- Ni3IrRh6W2 (F-43m): ML-r²SCAN resistivity at 300 K 29.8 μΩ cm
- Cs2PtC2(10-10)/BaSiN2(010) interface: ML-r²SCAN+rVV10 with HSE06 band edges valence offset (film less substrate) 0.28 eV
- K4FePtO6 (C2), at 300 K: ML-r²SCAN+U isotopically pure lattice thermal conductivity 2.72 W/(m K)
- strontium trisulfide (SrS3) (P-42_1m), H at an interstitial site (H_i): ML-r²SCAN with HSE06 band edges (remark: further charges may be stable) transition level above valence band (+1/0) 0.98 eV